# Machine-learning estimates for materials that may not exist (not first-principles results)

| Formula | Space group | Theory | Cohesive energy per atom [eV per atom] |
|---|---|---|---|
| Si₄B₃₀As₄Sb | P1̄ | ML-r2SCAN+rVV10 | 5.9 |
| Mg₃ZnAu₂O₄ | I4/mmm | ML-r2SCAN | 4.3 |
| Li₂BeBr₄ | I4̄2m | ML-r2SCAN | 3.2 |
| CaCu₂GaS₄ | I4̄2m | ML-r2SCAN | 4.0 |
| AgSn₄Te₈Pd | R3̄m | ML-r2SCAN+rVV10 | 3.2 |
| MoRe₄B₅ | Cmcm | ML-r2SCAN | 7.0 |
| Na7La7Ta7Be3IO38 | P1 | ML-r2SCAN | 6.3 |
| GaOCl | Pca21 | ML-r2SCAN+rVV10 | 4.1 |